Values estimated by a neural network for real and hypothetical materials:

Q: What does ML-r2SCAN+rVV10 give for a Ca(001)/Hf-ended orthorhombic perovskite-structured SrHfO3(101) stack (remark: this method failed a lab check)?
A: The work of separation is 1.3 J m⁻².

Q: What does ML-r2SCAN+rVV10 give for a CuPd(110)/orthorhombic perovskite-structured YAlO3(100) stack (remark: this method failed a lab check)?
A: The work of separation is 1.4 J m⁻².

Task: estimate the ML-r2SCAN+rVV10 result for a Ca(111)/paratellurite-structured TeO2(100) stack (remark: this method failed a lab check).
Answer: work of separation 4.4 J m⁻²

Q: What does ML-r2SCAN+rVV10 give for a Cu(111)/Si3N4(10−10) (β-silicon nitride type) stack (remark: this method failed a lab check)?
A: The work of separation is 1.9 J m⁻².